These calculated values have been blurred a little, so none is exact

With approximate hybrid DFT (HSE06), we obtain for an yttrium-on-hafnium substitution complexed with an oxygen monovacancy in monoclinic HfO₂ (P2₁/c) (remark: at or just beyond a band edge in HSE06) a triple acceptor level (2−/3−) above E_v of 5.62 eV.